Neural-network predictions

V2MoTaO6 in P1, triclinic was studied in ML-r²SCAN+U and HSE06, where its ε(0) equals 15.5.
Within ML-HSE, K10S19 in P4_2/n, tetragonal is found to have an estimated VBM–CBM gap of 2.73 eV.
Within ML-HSE, the (120) facet of barium metatantalate (BaTa2O6) in Pbam, orthorhombic (from the bulk band edges) is found to have a valence band maximum below the vacuum level of 6.92 eV.
Within ML-HSE06 + SOC, the Ga0.375Al0.625As/Mg0.75Cd0.25S heterojunction, (110) orientation, at the in-plane lattice constant of GaAs (remark: this method failed a lab check) is found to have a VBM of Al0.625Ga0.375As relative to Cd0.25Mg0.75S of 2.06 eV.
Ba2MnCrB4Rh2 in P1, triclinic was studied in ML-r²SCAN, where its rigidity modulus equals 45.2 GPa.
Within ML-HSE, GeC7 in P3m1, trigonal is found to have an estimated VBM–CBM gap of 0.75 eV.
Within ML-r²SCAN+rVV10, RbNa2TaO4 in I-42m, tetragonal is found to have an estimated VBM–CBM gap of 4.57 eV.
Within ML-r²SCAN, a-Al0.63Ca0.37O1.315 (remark: a learned potential made the glass) is found to have a static relative permittivity εr of 9.9.
amorphous Ta54Hf21Si18Ir7 oxide was studied in ML-r²SCAN+rVV10 (remark: a learned potential made the glass), where its E-modulus equals 91 GPa.
Within ML-r²SCAN with hybrid band edges, the a-Ti0.8Si0.2O1.71N0.19–ML tungsten disulfide interface (remark: a learned potential made the glass; this method failed a lab check) is found to have a conduction-edge offset (barrier for electrons) of 0.21 eV.
Within ML-r²SCAN, Co3AuB in Pm-3m, cubic is found to have an estimated VBM–CBM gap of 0.00 eV.
SrCuScSe3 in P2_1/m, monoclinic was studied in ML-r²SCAN and r²SCAN+rVV10, where its high-frequency dielectric constant equals 7.28.
R-3m NaScO2(0001) on Pnma YFeO3(110) was studied in ML-r²SCAN+rVV10 with HSE06 band edges, where its VBM of NaScO2 relative to YFeO3 equals -0.22 eV.
Within ML-r²SCAN, Y solute in Pd at 550 K is found to have a segregation free energy at grain boundaries (ΔF_seg) of -0.45 eV.
F incorporated on the O sublattice in silicon dioxide (SiO2) in P3_221, trigonal was studied in ML-PBE0 (remark: further charges may be stable), where its (+/0) CTL above the VBM equals 5.91 eV.
the Pb0.5Ba0.5HfO3/lanthanum scandate heterojunction, (001) orientation, at the in-plane lattice constant of BiAl0.25Sc0.75O3 was studied in an ML model of a dielectric-dependent hybrid + SOC (remark: this method failed a lab check), where its CBM of LaScO3 relative to Ba0.5Pb0.5HfO3 equals 1.76 eV.
amorphous Sb44La33Sn23 oxide was studied in ML-r²SCAN+rVV10 (remark: a learned potential made the glass), where its E-modulus equals 85 GPa.
the Zn3Pt–a-ZrO2 interface was studied in ML-r²SCAN (remark: a learned potential made the glass; this method failed a lab check), where its effective work function (EWF) equals 3.94 eV.
a-SiO2/(Al,Yb)Ox/a-HfO2 (Al:Yb = 75:25 in the interlayer) was studied in ML-r²SCAN (remark: a learned potential made the glass; this method failed a lab check; the HfO2 is largely crystalline), where its threshold-voltage change (ΔVTH) equals 0.044 V.
AcPdTeO6 in P-31c was studied in ML-r²SCAN, where its electronic contribution to the dielectric constant from r2SCAN equals 4.68.
a-La0.52Si0.25Y0.12Ti0.11O1.68 was studied in ML-r²SCAN (remark: a learned potential made the glass), where its formation energy equals -3.47 eV atom⁻¹.
amorphous SiO2/HfO2 with an oxide layer of 50% Al and 50% Na, at 3.6×10¹⁴ cations/cm² was studied in ML-r²SCAN (remark: a learned potential made the glass; this method failed a lab check; the HfO2 is largely crystalline), where its threshold-voltage change (ΔVTH) equals -0.846 V.
Cd3S2Se in Cc, monoclinic (at T = 300 K) was studied in ML-r²SCAN+rVV10, where its κL (isotopically pure) equals 6.0 W m-1 K-1.
Within ML-r²SCAN, a neutral O vacancy in Ru2WReO8 in Pnn2 (O-rich) is found to have an E_form of 4.30 eV.